Estimates from a network trained on simulations for possibly hypothetical materials (not first-principles results)

Hf3Ga2Bi4S3O12 (space group Pc, #7) by ML-PBE0 → static dielectric constant ε0 37.6
Ce2RbSe2 (space group I4/mmm) by ML-HSE06 → estimated energy gap 0.00 eV
Np2BAs3Cl2O16 (space group P212121, #19) by ML-r2SCAN → effective mass of holes 32.2 m_e
I4/mcm cobalt distannide (101)/R-3m Bi2Te2Se(0001) by ML-r²SCAN+rVV10 (remark: this method failed a lab check) → work of separation W_sep 0.39 J/m^2
melt-quenched amorphous SiZrOx (Si:Zr = 65:35) by ML-r²SCAN+rVV10 (remark: a learned potential made the glass) → formation energy relative to the pure elements -3.17 eV per atom
melt-quenched amorphous aluminum silicon hafnium oxynitride (Al0.41Si0.32Hf0.27O1.638N0.105) by ML-r²SCAN with HSE06's shift (remark: a learned potential made the glass; this method failed a lab check) → estimated Tauc gap 5.43 eV
ScPdBi (space group P63/mmc) by ML-r2SCAN → bulk modulus B 94 GPa
beryllium oxide (11−20)–AgMg(110) interface by ML-r²SCAN+rVV10 with HSE06 band edges → ΦBn 4.39 eV
Y2SeF4 (space group R-3m, #166) by ML-r2SCAN → estimated energy gap 3.56 eV
I4/mmm WSi2(101) on P3121 BaZnO2(10-12), fit 2 by ML-r²SCAN+rVV10 (remark: this method failed a lab check) → work of separation W_sep 2.06 J/m^2
monolayer antimonene on IrO2(110) by ML-r²SCAN+rVV10 → unrelaxed separation energy per unit area 2.43 J/m^2
K2NiMo2O8 (space group R3m, #160), (11-20) face by ML-r²SCAN+U+rVV10 → VBM depth below vacuum 7.03 eV
Ni6ZnGe (space group P-6m2, #187) by ML-r2SCAN → formation energy per atom -0.15 eV per atom
P (space group Cmce, #64), dilute Al impurity by ML-r²SCAN+rVV10 → enthalpy of dissolution of the solute from its elemental form 0.40 eV
MgZn4Te5 (space group P3m1, #156) by ML-HSE06 → high-frequency dielectric constant 6.67
Pm-3m NbRh3(111)/F-43m aluminum arsenide (110) by ML-r²SCAN+rVV10 (remark: this method failed a lab check) → work of separation W_sep 2.89 J/m^2
Zn (space group Fm-3m, #225), dilute Ge impurity by ML-r2SCAN → enthalpy of dissolution of the solute from its elemental form 0.67 eV
Cu4NpO5 (space group Fm-3, #202) by ML-r²SCAN and HSE06 → static dielectric constant ε0 11.7
HfTi4Cr3PtRh3 (space group P4/mmm), (111) surface by ML-r2SCAN → r²SCAN adsorption energy of O -2.76 eV
SrGeF6 (space group R-3m, #166), (0001) face by ML-r2SCAN → specific surface energy 0.42 J/m^2
vanadium phosphide/zinc sulfide (001) Schottky junction by ML-r²SCAN with HSE06 band edges (remark: this method failed a lab check) → ΦBn 1.35 eV
B-ended zirconium diboride (0001)–osmium(0001) interface by ML-r²SCAN+rVV10 (remark: this method failed a lab check) → work of separation W_sep 5.48 J/m^2
Na2SrGeTe4 (space group I-42m, #121), Sc(Ge) center by ML-r²SCAN+rVV10 with HSE06 band edges (remark: further charges may be stable) → donor level (1+/0) above Ev 0.11 eV
Al2As2H2FCl (space group Pm, #6) by ML-HSE06+D3 → estimated energy gap 1.92 eV
K4LiUVO9 (space group P1, #1) by ML-r2SCAN → effective mass of holes 12.5 m_e
Al0.4375Ga0.5625As/MgS on ZnS0.125Se0.875(001) by ML-HSE06 with spin–orbit coupling (remark: this method failed a lab check) → conduction band offset of MgS with respect to Al0.4375Ga0.5625As 0.03 eV
Gd2ZrBiO8 (space group Pm, #6) by ML-HSE06 → estimated energy gap 1.86 eV
TlLaTe2 (space group R-3m, #166) by ML-HSE06 → high-frequency dielectric constant 8.3
melt-quenched amorphous Se0.74Sb0.14Si0.12 by ML-r²SCAN+rVV10 (remark: a learned potential made the glass) → formation energy relative to the pure elements -0.18 eV per atom
junction between lanthanum indate and barium stannate, (001) orientation, at the in-plane lattice constant of CaTiO3 by an ML model of a dielectric-dependent hybrid with spin–orbit coupling (remark: this method failed a lab check) → conduction band offset of BaSnO3 with respect to LaInO3 -2.13 eV
InGaTe2Se (space group P-1, #2) by ML-r²SCAN and r²SCAN+rVV10 → static dielectric constant ε0 11.5
Pa-3 magnesium ditelluride (110) with a Fd-3m lanthanum hafnate (110) overlayer, fit 2 by ML-r²SCAN+rVV10 with HSE06 band edges → valence band offset of La2Hf2O7 with respect to MgTe2 -2.18 eV